compound  space group  case  method  formation enthalpy [eV]
LiPtVO6  P42nm  neutral O vacancy, O-rich  ML-r2SCAN  -0.01
ZnP  P-6m2  neutral P vacancy, P-rich  ML-r2SCAN  1.25